Formula  Space group  Method  Remark  Result
YZn on top of 6H-SiC(000-1)  -  ML-r2SCAN with HSE06 band edges  this method failed a lab check  n-SBH 1.87 eV
orthorhombic ordered SnSb0.5P0.5  Amm2, #38  ML-DFT (r2SCAN)  -  rigidity modulus 28.4 GPa